Estimates, from a fitted model

# ML-estimated formation enthalpy [eV/at.]; ML-estimated heat conductivity [W m⁻¹ K⁻¹]
V5Mg | 0.09 11.9
MoNa3N3 | -0.47 4.07
Cu2ScLi3S3O13 | -2.0 2.00
ZnGdO3 (Pnma, No. 62) | -2.7 3.52
Pt5B3 | -0.20 28.1
SiLi2 (Fd-3m) | -0.25 7.9
CuI2 | -0.23 1.48
SrSe6 | -0.59 0.83
Ca2CoNbO6 | -2.8 2.65
ordered AgSe0.5S1.5 | -0.10 0.51
Ho2Si2S7 | -1.5 1.61
Al0.02Ga1.98Te5 | -0.32 0.91
DyFO | -4.2 5.1
NaPd2F5 | -1.9 2.77
Cs3BiO3 | -1.5 0.62
V4Y6Si6O31 | -3.2 4.62
HgH6C2O7 | -1.0 1.01
Cd2Ru | 0.09 26.3
Ir3SeO5 (Cmc21, No. 36) | -0.79 11.1
Pb2Cu3Nd6Ba3O17 | -2.7 1.52
NbAl1.82Cu0.18 (P63/mmc) | -0.43 13.1
Cd2Ca | -0.32 34.2
CaAlPO5 (P21/c) | -3.3 3.63
Al8Mn4Lu (I4/mmm, No. 139) | -0.32 13.7